| Crystal | Symmetry | Case | Method | Formation energy [eV] |
|---|---|---|---|---|
| Fe3Ge | P63/mmc | neutral Fe vacancy, Fe-rich | ML-r2SCAN meta-GGA | 0.93 |